Machine-learning estimates for real and hypothetical materials.

compound	space group	system	theory	remark	result
amorphous 48ZnO–24WO3–22HfO2–6SnO2 (mol%)	-	-	ML-r2SCAN	a learned potential made the glass	zero-frequency dielectric constant 14.6
OTi3N2	P63/mmc	(10-12)-oriented surface	ML-r2SCAN	-	surface energy γ 1.89 J/m²
Pm-3m Ni3Ge(100) on C2/c SnNb2O6(001)	-	-	ML-r2SCAN+rVV10	this method failed a lab check	work of separation per unit area 1.86 J/m²
Au4CuGa	C2/m	(310) surface	an ML model of the study of adsorption in HSE06+D4 (starting from r2SCAN's structures)	-	HSE06-D4 adsorption energy of CO -0.59 eV